Surrogate-model predictions

ML-r²SCAN+rVV10 gives a film of Ru2Si(100) on MoC(11-20) a work of separation of 4.9 J/m².
ML-r²SCAN+rVV10 gives a film of NiSb(10-10) on Ta2Ni(211) a work of separation of 3 J/m².
ML-r²SCAN+rVV10 gives Pm-3m MgAg(110) on P63/mmc AlTi4N3(0001) a work of separation of 3.2 J/m².
ML-r²SCAN+rVV10 gives a film of YNi2(100) on ScB12(100) a work of separation of 4.2 J/m².
ML-r²SCAN+rVV10 predicts that a film of Ce(111) on HfO2(001) (tetragonal zirconia structure) (remark: this method failed a lab check: a work of adhesion's change between two substrates) has a work of separation of 1.9 J/m².
ML-r²SCAN+rVV10 gives a film of Fe(110) on LiF(110) (rock salt type) (remark: this method failed a lab check: a work of adhesion's change between two substrates) a work of separation of 0.9 J/m².
ML-r²SCAN+rVV10 predicts that a film of AgMg(110) on TiN(001) (rock salt type) (remark: this method has passed no lab check, and failed one on pairs that react) has a work of separation of 1.2 J/m².
ML-r²SCAN+rVV10 gives a film of LiPb(11-20) on TaC(100) a work of separation of 1.2 J/m².
ML-r²SCAN+rVV10 predicts that Fd-3m Co3O4(100) on P42/nmc HfO2(001) has a work of separation of 1.8 J/m².
ML-r²SCAN+rVV10 gives a film of SrMg(110) on CuAl(001) a work of separation of 2.3 J/m².
ML-r²SCAN+rVV10 predicts that a film of Ba2PbO4(001) on cubic GaN(100) has a work of separation of 2.5 J/m².
ML-r²SCAN+rVV10 predicts that a film of CuAlSe2(101) on AgAlO2(10-10) has a work of separation of 1 J/m².
ML-r²SCAN+rVV10 predicts that a film of Y4C5(110) on MgTe2(100) (remark: this method failed a lab check: work of separation) has a work of separation of 1.2 J/m².
ML-r²SCAN+rVV10 predicts that a film of BiOBr(001) on Cu2ZnSnS4(100) has a work of separation of 0.2 J/m².
ML-r²SCAN+rVV10 predicts that a film of Er(0001) on TbMg(110) has a work of separation of 2.1 J/m².
ML-r²SCAN+rVV10 predicts that a film of Be(0001) on SiC(11−20) (4H structure) (remark: this method failed its lab check) has a work of separation of 2.5 J/m².
ML-r²SCAN+rVV10 gives a film of RuB2(001) on BeAl2O4(100) (remark: this method failed a lab check: work of separation) a work of separation of 3.1 J/m².
ML-r²SCAN+rVV10 predicts that a film of δ-NbN(100) on YH2(111) has a work of separation of 1.9 J/m².
ML-r²SCAN+rVV10 predicts that Pm-3m LaMg(111) on R-3m B13C2(0001) has a work of separation of 4.3 J/m².
ML-r²SCAN+rVV10 gives a film of InBi(001) on Pt2Te3(0001) a work of separation of 0.4 J/m².
ML-r²SCAN+rVV10 gives P63/m Nb3Se4(10-10) on Pnma ScAlO3(001) (remark: this method failed a lab check: work of separation) a work of separation of 1.4 J/m².
ML-r²SCAN+rVV10 gives a film of TiSi2(021) [Cmcm] on Sr2NBr(10-14) (remark: this method failed a lab check: work of separation) a work of separation of 1.1 J/m².
ML-r²SCAN+rVV10 predicts that a film of ScGe2(021) on YB2(10-10) has a work of separation of 3.3 J/m².
ML-r²SCAN+rVV10 predicts that Mo(110) on Ti-ended Ti2AlN(0001) (211 MAX structure) (remark: this method has passed no lab check, and failed one on pairs that react) has a work of separation of 5.8 J/m².
ML-r²SCAN+rVV10 gives Pbam Y4C5(010) on I4/mcm Fe2B(101) a work of separation of 3.3 J/m².
ML-r²SCAN+rVV10 predicts that a film of TmIn3(110) on Co2FeSi(110) has a work of separation of 2.6 J/m².
ML-r²SCAN+rVV10 gives a film of LaZn(110) on hexagonal MoS2(0001) (remark: this method failed a lab check: work of separation) a work of separation of 1.1 J/m².
ML-r²SCAN+rVV10 predicts that P63/mmc C(0001) on I-42m Cu2HgGeS4(110) (remark: this method failed a lab check: work of separation) has a work of separation of 0.2 J/m².
ML-r²SCAN+rVV10 predicts that P6/mmm ThNi2(10-11) on Fd-3m LuIr2(100) has a work of separation of 3.6 J/m².
ML-r²SCAN+rVV10 gives Cmcm ZrSi2(010) on Pm-3m K3AuO(100) (remark: this method failed a lab check: work of separation) a work of separation of 1.2 J/m².
ML-r²SCAN+rVV10 predicts that Fm-3m Ca(100) on I4/mmm OsAl2(110) (remark: this method failed a lab check: work of separation) has a work of separation of 2.2 J/m².
ML-r²SCAN+rVV10 predicts that a film of IrAs3(110) on BaGeO3(001) has a work of separation of 0.7 J/m².